Estimates, from a fitted model

For each compound: ML-estimated band gap [eV]; ML-estimated thermal conductivity k [W/(m K)]
Li7Ga2BiS8 | 2.5 1.32
Ag2 P2 Sb2 Zn5 | 0.52 5.7
GaN0.85As0.15 | 2.2 24.7
Na1 O2 Sm1 | 5.4 4.15
Ca2 Mg1 Mo1 O6 | 2.7 3.31
Gd1 Hg1 K1 Se3 | 2.4 0.77
Sr0.4Ca1.6O3 | 4.7 2.49
Ba3Dy2I2O5 | 4.4 1.67